Surrogate-model predictions

Formula & Space group & System & Theory & Result \\
\hline
polar orthorhombic hafnium oxide & Pca2₁ & Cuᵢ-Hfᵢ pair & ML-estimated HSE & binding energy Eb (> 0 is attractive) for (Cuᵢ–Hfᵢ) (q = -3) formed from Cuᵢ (q = -1) + Hfᵢ (q = -2) 0.86 eV \\
zinc-blende gallium arsenide & - & Cu_Ga-Fe_Ga pair & ML-estimated HSE & binding energy Eb (> 0 is attractive) for Fermi level at the valence band maximum 0.19 eV \\